Machine-learning estimates, not calculations

According to ML-predicted HSE06, the Cu-Ag pair (Cu_i–Ag_Zn) in zinc monoxide has a pair binding energy for (Ag_Zn–Cu_i)⁰ from Ag_Zn⁻ + Cu_i⁺ (positive if bound) of 0.96 eV.
At the surrogate r2SCAN level, Ru diffusing interstitially in aluminium nitride (charge state 0) shows a migration barrier of 1.58 eV.
According to ML-predicted HSE06, the Al-Ag pair (Al_Ti–Ag_Ti) in tetragonal strontium titanium trioxide (remark: shallow levels aren't counted) has an E(2−/−) - E_VBM of 0.81 eV.
According to estimated r2SCAN, Mn migration by the interstitial mechanism in Si2N2O (Cmc21) (orthorhombic, charge +1) has a migration barrier of 0.36 eV.
According to surrogate r2SCAN, Se diffusing interstitially in gallium mononitride (charge state 0) has a migration barrier of 1.25 eV.
According to ML-estimated HSE06, Ga on Mo's site next to interstitial Na in 2H-MoS2 (P63/mmc) has a pair binding energy for (Ga_Mo–Na_i)⁻ from Ga_Mo²⁻ + Na_i⁺ (positive if bound) of 0.97 eV.
According to surrogate r2SCAN, Pd diffusing interstitially in germanium(IV) oxide (P42/mnm, tetragonal) (rutile, charge state +2) has a migration barrier of 0.92 eV.
At the estimated HSE06 level, the Ti-Si pair (Ti_Be–Si_Be) in wurtzite beryllium monoxide (remark: shallow levels aren't counted) shows an E(4−/2−) - E_VBM of 9.13 eV.
According to ML-HSE06, the Mn-Mn pair (Mn_i–Mn_i) in ferroelectric orthorhombic hafnium(IV) oxide (remark: shallow levels aren't counted) has an E_CBM - E(+/2+) of 2.43 eV.
At the ML-predicted HSE06 level, the O-B pair (O_Si–B_Si) in elemental silicon shows a pair binding energy for (B_Si–O_Si)⁰ from B_Si⁻ + O_Si⁺ (positive if bound) of 0.83 eV.
At the ML-estimated r2SCAN level, the Cu–vacancy pair moving on the Au sublattice in gold shows a migration barrier of 0.6 eV.
According to ML-HSE06, the F-Ga pair (F_i–Ga_Ce) in ceria (ceric oxide) (Fm-3m, cubic) (remark: shallow levels aren't counted) has an E(2−/0) - E_VBM of 1.29 eV.
At the ML-estimated r2SCAN level, Co diffusing interstitially in yttrium(III) fluoride (Pnma, orthorhombic) (orthorhombic, charge state +1) shows a migration barrier of 1.35 eV.
According to ML-predicted r2SCAN, Ar diffusing interstitially in hafnium(IV) silicate (I41/amd, tetragonal) (zircon-type, charge state -2) has a migration barrier of 0.6 eV.
According to estimated HSE06, the Na-N pair (Na_i–N_O) in monoclinic gallium sesquioxide has a pair binding energy for (N_O–Na_i)²⁺ from N_O⁺ + Na_i⁺ (positive if bound) of -0.25 eV.
At the ML-HSE06 level, Co on Si's site next to a vacancy of C in 4H-SiC (P63mc) (remark: shallow levels aren't counted) shows an E(2−/−) - E_VBM of 2.5 eV.
At the surrogate HSE06 level, the Li-Ga pair (Li_Si–Ga_O) in alpha-quartz silicon(IV) oxide shows a pair binding energy for E_F at midgap (positive if bound) of 6.75 eV.
According to surrogate HSE06, I diffusing interstitially in aluminum(III) oxide (C2/m, monoclinic) (θ-phase, charge state +1) has a migration barrier of 0.51 eV.
According to estimated HSE06, the vacancy-As pair (V_In–As_In) in bixbyite diindium trioxide (Ia-3, cubic) has a pair binding energy for (As_In–V_In)²⁺ from As_In²⁺ + V_In⁰ (positive if bound) of 1.14 eV.
At the surrogate HSE06 level, Mg on Zr's site next to Zr on O's site in HfZrO4 (Pc) (an ordered alloy) (remark: shallow levels aren't counted) shows an E(4−/3−) - E_VBM of 5.32 eV.
According to ML-HSE06, the Ni-K pair (Ni_i–K_Ge) in germanium has a pair binding energy for E_F at the CBM (positive if bound) of 0.56 eV.
According to ML-HSE06, the Sn-Nb pair (Sn_Zr–Nb_Zr) in monoclinic zirconium(IV) oxide (P21/c, monoclinic) has a pair binding energy for (Nb_Zr–Sn_Zr)⁰ from Nb_Zr⁰ + Sn_Zr⁰ (positive if bound) of 0.04 eV.
According to surrogate r2SCAN, O migration by the vacancy mechanism in GaP (F-43m) (zinc-blende, on P's site, paired with a vacancy of P, charge -2) has a migration barrier of 2.84 eV.
At the surrogate HSE06 level, C on Si's site next to interstitial Be in β-Si3N4 (P63/m) shows a pair binding energy for (C_Si–Be_i)⁺ from C_Si⁰ + Be_i⁺ (positive if bound) of 2.87 eV.